# Properties predicted by machine learning (not first-principles results)

According to ML-r2SCAN+rVV10 with HSE06 band edges, an orthorhombic TiGe2(010)/hexagonal BeO(11-20) stack, coincidence cell 3 (remark: this method failed a lab check) has an electron injection barrier of 5.04 eV.
At the ML-r2SCAN+rVV10 with HSE06 band edges level, a monoclinic TaSb2(001)/monoclinic ZrO2(11-1) stack (remark: this method failed a lab check) shows an electron injection barrier of 0.98 eV.
According to ML-r2SCAN+rVV10 with HSE06 band edges, a bcc Mo(110)/hexagonal CdSe(10-10) stack (remark: this method failed a lab check) has an electron injection barrier of -0.10 eV.
At the ML-r2SCAN+rVV10 with HSE06 band edges level, Fd-3m YRh2(111) on Immm CsS(011) (remark: this method failed a lab check) shows an electron injection barrier of 0.88 eV.
According to ML-r2SCAN+rVV10 with HSE06 band edges, a hexagonal NbAu2(10-10)/orthorhombic Sb2S3(100) stack (remark: this method failed a lab check) has an electron injection barrier of 0.79 eV.
According to ML-r2SCAN+rVV10 with HSE06 band edges, a β-Ta2N(10-10)/monoclinic MgGeO3(110) stack (remark: this method failed a lab check) has an electron injection barrier of 0.27 eV.
According to ML-r2SCAN+rVV10 with HSE06 band edges, a hexagonal Ti5Si3(10-10)/trigonal La2O3(0001) stack (remark: this method failed a lab check) has an electron injection barrier of 0.95 eV.
At the ML-r2SCAN+rVV10 with HSE06 band edges level, Fm-3m Al(111) on P4/nmm PrOCl(001) (remark: this method failed a lab check; 4f levels left out) shows an electron injection barrier of 1.93 eV.
According to ML-r2SCAN+rVV10 with HSE06 band edges, a 1T-PdTe2(0001)/cubic InAs(110) stack (remark: this method failed a lab check) has an electron injection barrier of -0.26 eV.
At the ML-r2SCAN+rVV10 with HSE06 band edges level, an orthorhombic W2C(101)/InSe(0001) [P-6m2] stack (remark: this method failed a lab check) shows an electron injection barrier of 0.54 eV.
According to ML-r2SCAN+rVV10 with HSE06 band edges, Pm-3n Nb3Pt(110) on F-43m InAs(110) (remark: this method failed a lab check) has an electron injection barrier of -0.30 eV.
According to ML-r2SCAN+rVV10 with HSE06 band edges, a CrB-type NiB(111)/orthorhombic AgCuS(010) stack (remark: this method failed a lab check) has an electron injection barrier of 0.69 eV.
At the ML-r2SCAN+rVV10 with HSE06 band edges level, Fddd TiGe2(111) on Pmn21 Cu2ZnSiS4(010) (remark: this method failed a lab check) shows an electron injection barrier of 1.57 eV.
At the ML-r2SCAN+rVV10 with HSE06 band edges level, a hexagonal Tc(0001)/h-YInO3(10-10) stack (remark: this method failed a lab check) shows an electron injection barrier of 0.39 eV.
At the ML-r2SCAN+rVV10 with HSE06 band edges level, a trigonal TiTe2(0001)/trigonal BaMg2P2(0001) stack (remark: this method failed a lab check) shows an electron injection barrier of 1.46 eV.
At the ML-r2SCAN+rVV10 with HSE06 band edges level, a fcc Au(111)/trirutile Bi2MgO6(100) stack (remark: this method failed a lab check) shows an electron injection barrier of -0.66 eV.